Properties predicted by machine learning for real and hypothetical materials:

Calculations on amorphous germanium-phosphorus-hydrogen (47 at.% Ge, 21 at.% P and 32 at.% H, ρ = 2.027 g/cm³) with ML-r²SCAN (remark: a learned potential made the glass) yield a low-frequency dielectric constant of 15.3.

With ML-r²SCAN, we obtain for amorphous Zr41Hf40Al19 oxide (remark: a learned potential made the glass) a low-frequency dielectric constant of 19.2.

Calculations on amorphous Ge26Ga20Te54 with ML-r²SCAN (remark: a learned potential made the glass) yield a low-frequency dielectric constant of 20.4.

With ML-r²SCAN, we obtain for amorphous Si31.3Ba9.4O33.8N25.5 (remark: a learned potential made the glass) a low-frequency dielectric constant of 9.0.

Calculations on amorphous Si-Zn-In-Zr-O (cation ratio Si:Zn:In:Zr = 32:29:23:16) with ML-r²SCAN (remark: a learned potential made the glass) yield a low-frequency dielectric constant of 11.8.

Calculations on amorphous Si-Al-Hf-O (cation ratio Si:Al:Hf = 52:29:19) with ML-r²SCAN (remark: a learned potential made the glass) yield a low-frequency dielectric constant of 6.73.

With ML-r²SCAN, we obtain for amorphous Si30.8Al5.9O49.4N13.9 (remark: a learned potential made the glass) a low-frequency dielectric constant of 5.26.

With ML-r²SCAN, we obtain for amorphous P3Se2 (remark: a learned potential made the glass) a low-frequency dielectric constant of 9.5.